Output of a DFT surrogate:

[ML-HSE06] trigonal CaTiTeO6 (P312), Nb-for-Ti substitution (Nb_Ti) (remark: further charges may be stable): transition level above valence band (+1/0) = 3.56 eV
[ML-r2SCAN+U] monoclinic calcium tungsten oxide CaW2O6 (C2/m): electron effective mass = 4.4 electron masses
[ML-r2SCAN+rVV10] Cd2ZnS3 (Imm2), at 300 K: isotopically pure lattice thermal conductivity = 10.2 W/(m K)
[ML-r²SCAN] orthorhombic bismuth scandium iridium oxide BiScIrO6 (Pna2_1): predicted band gap = 0.23 eV
[ML-r2SCAN with HSE06 band edges] Si(100)/YGa2 interface (remark: this method failed a lab check): electron barrier = 0.19 eV
[ML-r2SCAN+rVV10] P-3m1 TiSe2(0001) on C2221 Y3TaO7(110) (remark: this method failed a lab check): work of separation = 0.48 J/m²
[ML-r²SCAN] Ra9Ge3Cl10F20 (P1): bulk modulus = 32.4 GPa
[ML-r2SCAN+rVV10] melt-quenched amorphous Ga–Sb–S (22 at.% Ga, 10 at.% Sb and 68 at.% S) (remark: a learned potential made the glass): Young's modulus = 25.5 GPa